* Li₂BeSnO₄ [Fm-3m, #225]: ML-r²SCAN modulus of rigidity 81 GPa
* monolayer BiOBr on 1T-TaSe2: ML-r²SCAN+rVV10 with HSE06 band edges (remark: this method failed a lab check) Schottky barrier height for electrons 0.17 eV